Formula; Space group; Case; Functional; E_form [eV]
Ni1 P4 Si3; Pmc21, orthorhombic; neutral vacant P site (Va_P), P-rich limit; ML-r2SCAN+rVV10; 2.87